Machine-learning estimates, not calculations

Lutetium at the aluminum position next to tin at the aluminum position in α-Al2O3 (R-3c) was studied in ML-predicted HSE, where its pair binding energy (energy cost of separating the pair) for (Lu_Al-Sn_Al)′′ from Lu_Al^× + Sn_Al′ + e⁻ equals 0.46 eV.
Magnesium at the silicon position next to antisite silicon on the carbon sublattice in 4H-SiC was studied in ML-estimated HSE, where its pair binding energy (energy cost of separating the pair) for (Mg_Si-Si_C)′′ from Mg_Si′′ + Si_C^× equals -0.3 eV.
Lanthanum at the gallium position next to silicon at the nitrogen position in wurtzite GaN (P6_3mc) was studied in ML-predicted HSE, where its pair binding energy (energy cost of separating the pair) for (La_Ga-Si_N)′ from La_Ga^× + Si_N′ equals -0.24 eV.
Interstitial Cr next to interstitial K in monoclinic ZrO2 (P21/c) was studied in ML-HSE, where its pair binding energy (energy cost of separating the pair) for (Cr_i-K_i)^•• from Cr_i^• + K_i^• equals -0.04 eV.
Hf on Ga's site next to Si on O's site in β-Ga2O3 (C2/m) was studied in estimated HSE, where its pair binding energy (energy cost of separating the pair) for neutral pair from neutral constituents equals 0.75 eV.
Within surrogate HSE, manganese at the molybdenum position next to selenium at the sulfur position in 2H-MoS2 (P6_3/mmc) is found to have a pair binding energy (energy cost of separating the pair) for neutral pair from neutral constituents of 0 eV.
Within ML-predicted HSE, hydrogen in an interstitial position next to nickel in an interstitial position in BN (F-43m) is found to have a pair binding energy (energy cost of separating the pair) for (H_i-Ni_i)^• from H_i^• + Ni_i^× of 1.39 eV.
Within estimated HSE, calcium at the zinc position next to zirconium at the zinc position in zincite (ZnO) is found to have a pair binding energy (energy cost of separating the pair) for neutral pair from neutral constituents of 0.11 eV.